Machine-learning estimates for real and hypothetical materials.

At the ML-r2SCAN+rVV10 level, a neutral vacancy on the Li sublattice in LiIn2GaAs2Te2 [P-4m2, tetragonal] (Li-rich regime) shows an energy of formation of 2.20 eV.

According to ML-DFT (r2SCAN), a neutral vacancy on the In sublattice in Co3InPbS2 [R-3m, rhombohedral] (In-rich regime) has an energy of formation of 2.57 eV.

At the ML-DFT (r2SCAN) level, a neutral vacancy on the O sublattice in NaTa3O8 [C2/c, monoclinic] (O-rich regime) shows an energy of formation of 5.98 eV.

At the ML-r2SCAN+rVV10 level, a neutral vacancy on the Ta sublattice in ZrTa2N [P4/nmm, tetragonal] (Ta-rich regime) shows an energy of formation of 2.66 eV.